Approximate values: calculated results with some random noise added.

Applied to migration of the Co_Ti–V_Ti pair in titanium(IV) carbide (No. 225, rock-salt) (remark: The search reached its limit of time before it had tried every likely hop, so a lower path is likelier than usual; The C atoms round a vacancy of Ti can bond to each other in many ways, of which a search meets only some), approximate r2SCAN gives the 3D migration barrier as 6.2 eV.
Result for interstitial molybdenum (Mo_i) diffusion in zinc monoxide (No. 186, wurtzite, charge state +3, unpaired electrons: 3) (remark: In r2SCAN a form with the displaced host atom further from the guest, or the host further rearranged, lies up to 0.2 eV below the lowest compact form), approximate r2SCAN level, migration energy barrier E_m parallel to the (0 0 1) plane: about 0.90 eV.
The approximate r2SCAN number for the migration energy barrier E_m parallel to the (0 0 1) plane of migration of the Si_Zn–V_Zn pair in zinc monoxide (No. 186, wurtzite, charge state 0) is 2.84 eV.
The approximate r2SCAN functional places the migration barrier along [0 1 0] for Br migration by the interstitial mechanism in InGaZnO4 (P2/m, ordered crystalline, charge +1) at 1.3 eV.
The predicted migration barrier along [0 0 1] for migration of the Y_Ti–V_Ti pair in titanium(IV) oxide (No. 136, rutile, charge state -5) (remark: The guest and the vacancy have formal charges of one sign, so they may repel, and be kept together only by the definition), using approximate HSE06, is about 2.24 eV.
Next is migration of the Ga_Si–V_Si pair in elemental silicon (No. 227, diamond-cubic, charge state 0, unpaired electrons: 1), where approximate r2SCAN puts the 3D migration barrier at 0.85 eV.
Going by approximate r2SCAN, the 3D migration barrier for interstitial lanthanum (La_i) diffusion in germanium(IV) oxide (No. 136, rutile, charge state +3) (remark: r2SCAN's barrier changed by -0.31 eV from the smaller supercell to the larger, so it may not be converged in the cell's size; In r2SCAN a form with the displaced host atom further from the guest, or the host further rearranged, lies up to 0.1 eV below the lowest compact form) should be about 2.48 eV.
Based on approximate HSE06, the migration energy barrier E_m parallel to the (0 0 1) plane for Ru migration by the interstitial mechanism in SiC (P63mc, 4H, charge 0) is estimated at about 1.31 eV.
Turning to interstitial tantalum (Ta_i) diffusion in disilicon dinitride oxide (No. 36, orthorhombic, charge state +2, unpaired electrons: 3), the approximate r2SCAN migration barrier along [0 0 1] amounts to 0.69 eV.
Within the approximate HSE06 approximation, the migration barrier along [0 1 0] for S migration by the interstitial mechanism in InGaZnO4 (P2/m, ordered crystalline, charge 0) takes the value about 0.80 eV.
Approximate HSE06 puts the 3D migration barrier for interstitial fluorine (F_i) diffusion in SiGe (No. 216, ordered zinc-blende, charge state -1) at 1.5 eV.
Entry for Ge migration by the vacancy mechanism in Y2O3 (Ia-3, bixbyite, on Y's site, paired with a vacancy of Y, charge -2): approximate r2SCAN 3D migration barrier = 2.43 eV.
Checked the approximate r2SCAN migration energy barrier E_m parallel to the (0 0 1) plane for interstitial bromine (Br_i) diffusion in tungsten(IV) selenide (No. 194, bulk 2H, charge state -1) (remark: r2SCAN's barrier changed by -0.36 eV from the smaller supercell to the larger, so it may not be converged in the cell's size) and got 1.6 eV.
Note on Pd migration by the interstitial mechanism in Si2N2O (Cmc21, orthorhombic, charge +1, unpaired electrons: 1): migration barrier along [0 0 1] with approximate HSE06 is about 0.07 eV.
For a system consisting of interstitial gallium (Ga_i) diffusion in zinc monosulfide (No. 216, zinc-blende, charge state +3), the approximate HSE06 3D migration barrier is about 1.93 eV.
